Provenance: each value below was estimated by a machine-learned model emulating the named method, and none was calculated or measured. Some random noise has been added.

With exchange and correlation described by surrogate r2SCAN, the best-site segregation energy for an extra Zr atom between lattice sites at the plane of contact between Bi (arsenic type) and Si(111) (remark: an idealized interface) is about -1.59 eV.
For the binding energy (separated minus paired, all defects neutral) for the nearest-neighbour configuration of the B interstitial and substitutional As on the O site in litharge-type SnO, the surrogate HSE06 value is 1.2 eV.
In this work, the work of separation for a layer of Rh(111) on a substrate of Ga2O3(010) (β-gallia structure) with Cl at a coverage of 1/2 ML sandwiched between them (remark: not checked against measurements) at the surrogate r2SCAN level is about 0.1 J/m².
If surrogate HSE06 is used for an extra Mn atom between lattice sites directly beside the Ti_i defect in GaAs (F-43m), the resulting pairing energy (isolated neutral defects minus neutral pair, positive if bound) is 1.5 eV.
Based on surrogate r2SCAN, the interfacial dopant segregation energy for the Mn interstitial at the interface of SiGe(001) with an overlayer of MoIr (remark: an idealized interface) is estimated at -2.0 eV.
As for an interstitial Cl atom at the interface that Si(001) forms with amorphous In0.9P0.1O1.6 (remark: an idealized interface; a learned potential made the glass), the segregation energy (dopant energy at the best interface site minus that inside the semiconductor) with surrogate r2SCAN comes out at -5.1 eV.
For Ni at an interstitial site in the first coordination shell of a single Nb interstitial in SiGe, ordered as zinc blende (the real alloy is random), the surrogate HSE06 binding energy (separated minus paired, all defects neutral) is about 0.88 eV.
The entry for the ScGa/SiGe(001) interface with the C-on-Si substitution (remark: an idealized interface) records the surrogate r2SCAN segregation energy (final minus initial energy as the dopant leaves the semiconductor interior for the best interface site) as 0.01 eV.
